Estimated by a model fitted to DFT

| formula | space group | system | theory | remark | result |
|---|---|---|---|---|---|
| 3C-SiC | F-43m | P on Si's site next to Te on Si's site | ML-estimated hybrid DFT (HSE06) | - | binding energy (positive if bound) for P_Si^+1 + Te_Si^+2 + 2 e⁻ → (P_Si-Te_Si)^+1 -0.28 eV |
| monoclinic HfO2 | P21/c | Ni on Hf's site next to Y on Hf's site | estimated hybrid DFT (HSE06) | shallow levels aren't counted | ε(−3/−2) − E_v 1.97 eV |
| theta-Al2O3 | C2/m | O on Al's site next to W on Al's site | surrogate hybrid DFT (HSE06) | shallow levels aren't counted | ε(+3/+4) − E_v 0.9 eV |